# Neural-network predictions for possibly hypothetical materials (not calculations)

formula; space group; case; functional; remark; ε(+/0) − E_v [eV]
GaAl₃As₄; No. 215; iron on the aluminum site (FeAl); ML-r²SCAN with HSE06 band edges; further charges may be stable; 0.08
Mg₂AlSbN₄; No. 31; gallium on the magnesium site (GaMg); ML-r²SCAN with HSE06 band edges; further charges may be stable; 3.08
BaTe3; P-421m; F on Te's site; ML-DD-RSH-CAM; further charges may be stable; 0.50
YNbO₄; No. 15; hydrogen at an interstitial site (Hᵢ); ML-DD-RSH-CAM; further charges may be stable; 4.62
BaTe; Fm-3m; interstitial Ba; ML-r²SCAN+rVV10 with HSE06 band edges; further charges may be stable; 2.23
Sr6P2NCl3; C2/m; Ni on Sr's site; ML-r²SCAN+rVV10 with HSE06 band edges; further charges may be stable; 0.54
CuCdAlTe3; Cm; La on Cu's site; ML-HSE06; further charges may be stable; 1.17
MgGeN₂; No. 33; copper on the magnesium site (CuMg); ML-HSE06; further charges may be stable; 0.24
MgPdS₂; No. 63; selenium on the sulfur site (SeS); ML-r²SCAN+rVV10 with HSE06 band edges; further charges may be stable; 0.16
Bi₂P₄O₁₃; No. 15; tin on the bismuth site (SnBi); ML-r²SCAN with HSE06 band edges; further charges may be stable; 2.51
Li₃Cu₃P₂S₈; No. 1; magnesium on the copper site (MgCu); ML-HSE06; further charges may be stable; 2.44